Estimates, from a fitted model

ML-estimated total thermal conductivity [W/mK]:
Na2ZrTeO6, 3.7
P$_{9}$SbTe$_{6}$, 1.6
Pr$_{0.3}$Sr$_{0.7}$Al$_{3}$, 16
ZnSnP$_{0.52}$As$_{1.48}$, 2.9
ZnSnP$_{0.3}$As$_{1.7}$, 2.5
LaSI, 1.0
Ca5P3Cl, 1.9
SrCS3, 1.0
YbTmLuErSi$_{4}$O$_{14}$, 3.9
AlCl3O12, 2.7
ScH$_{3}$, 12
Ba0.59Sr0.41F2, 3.4
Se$_{4}$HgAs$_{2}$, 0.70
LiLu(WO$_{4}$)$_{2}$, 3.1
CsBr$_{0.4}$Cl$_{0.6}$, 0.71
Fe$_{4}$Ge$_{3}$O$_{12}$, 6.8
Zn$_{2}$Ge, 21
Cu$_{3}$NbS$_{3.78}$Se$_{0.22}$, 3.4
YbNiPt, 17
KAuS$_{2}$, 1.2
CsMgHoSe$_{3}$, 1.0
YCr$_{0.8}$B$_{0.2}$O$_{3}$, 3.6
Dy$_{3}$AlO$_{6}$, 3.8
Na$_{0.59}$Ag$_{0.41}$InSe$_{2}$, 0.69
InTlO$_{2}$, 2.9
Cd0.8Cu0.2F2, 2.2
Dy$_{1.8}$Bi$_{0.2}$O$_{3}$, 2.5
Rb4La2Se5 [P-1], 0.9
Sr$_{3}$Yb$_{4}$Sn$_{6}$O$_{21}$, 2.8
Sc0.95Rh0.05BS3, 4.9
Ba$_{2}$Fe$_{4}$Si$_{3}$Ag$_{6}$S$_{17}$, 0.73
LiFe$_{0.94}$Lu$_{0.06}$F$_{4}$, 3.3